Surrogate-model predictions

- P63/mmc Nb2AlC(0001) on Pbcn Mo2C(010): ML-predicted r²SCAN+rVV10 ideal work of separation 5.17 J/m^2
- BaPd(010)/TaAs(101) interface: ML-predicted r²SCAN+rVV10 ideal work of separation 1.69 J/m^2
- P6/mmm ZrB2(10-11) on Pm-3m FeNi3(100): ML-predicted r²SCAN+rVV10 ideal work of separation 4.23 J/m^2
- CrO2(100)/Nb3Ge(110) interface: ML-predicted r²SCAN+rVV10 ideal work of separation 4.2 J/m^2